## Ba4AlSbO8 (space group Cmmm), (001) surface, from the bulk band edges
ML-r2SCAN meta-GGA results
ionisation energy: 4.26 eV

## interface between Ni2Ga3 and Ga2AsP (110)
ML-r2SCAN meta-GGA results
interface energy per unit area: 1.16 J/m²

## monolayer GeS on HfTe2
ML-r²SCAN+rVV10 results
unrelaxed work of adhesion: 0.27 J/m²

## KHI2 (space group P-4m2)
ML-r2SCAN meta-GGA results
high-frequency dielectric constant ε_∞: 3.04

## YAg2Al intermetallic (space group Fm-3m)
ML-r²SCAN+rVV10 results
estimated band gap: 0.00 eV

## La4CoInSn intermetallic (space group Cmcm)
ML-HSE06 hybrid DFT results
estimated band gap: 0.00 eV

## La5Os4Ag intermetallic (space group P4/mmm), neutral V_Os, Os-rich
ML-r2SCAN meta-GGA results
defect formation energy: -0.18 eV

## HfZr2SiO8 (space group I-42m), N_i
an ML model of the study of a defect (r²SCAN, against HSE06's band edges) results
remark: further charges may be stable
defect formation enthalpy at mid-gap E_F under the growth conditions most favourable to the defect: 5.70 eV